Surrogate-model predictions

R-3 MgPdF6(01-12) on R-3c InBO3(10-11) by ML-r²SCAN+rVV10 -> interfacial work of separation 0.81 J/m^2
film of Pm-3m NbIr3(100) on P-6m2 LiPd(0001) by ML-r²SCAN+rVV10 -> interfacial work of separation 4.1 J/m^2